Estimates, from a fitted model

# ML-estimated elastic constant C44 [GPa]; ML-estimated heat of formation [eV/atom]; ML-estimated Debye temperature Θ_D [K]; ML-estimated total thermal conductivity [W/(m K)]
CdCu = 61, -0.04, 231, 167
Cu2.8492Ag0.1Al0.9088Be0.142 = 74, -0.15, 349, 83
Br0.05Cl0.95Rb = 4.79, -2.2, 166, 2.19
Ga12Zr = 34.9, -0.20, 269, 24.8
CuLiF3 = 36.2, -2.4, 419, 2.55
Cl5SbTl2 = 9.4, -1.0, 135, 0.418